Estimates for ideal, clean interfaces

the PtSe2 (0001)/CaTi2O4 (001) interface was studied in ML-estimated r2SCAN+rVV10, where its work of separation equals 1.29 J/m2.
Pbcn Mo2C(010) on R-3m SmSI(0001) was studied in ML-estimated r2SCAN+rVV10 (remark: this method failed a lab check: work of separation), where its work of separation equals 0.89 J/m2.
Within ML-estimated r2SCAN+rVV10, La(111) on V-ended V2AlC(0001) (211 MAX structure) (remark: this method has passed no lab check, and failed one on pairs that react) is found to have a work of separation of 2.99 J/m2.
Within ML-estimated r2SCAN+rVV10, the NiFe2O4 (100) [spinel (110)]/Cs2PtCl6 (110) interface is found to have a work of separation of 0.38 J/m2.
the interface between Hf (0001) and B-terminated MgB2 (10−14) (aluminium diboride structure) was studied in ML-estimated r2SCAN+rVV10 (remark: this method has passed no lab check, and failed one on pairs that react), where its work of separation equals 3.52 J/m2.
Within ML-estimated r2SCAN+rVV10, the Pb (100)/Sr3SiO (010) interface (remark: this method failed a lab check: work of separation) is found to have a work of separation of 0.96 J/m2.
Fm-3m DyH2(110) on R-3m HgIn(10-14) was studied in ML-estimated r2SCAN+rVV10, where its work of separation equals 1.42 J/m2.
Within ML-estimated r2SCAN+rVV10, Pm-3m RuAl(110) on P63/mmc Ho(10-11) is found to have a work of separation of 3.52 J/m2.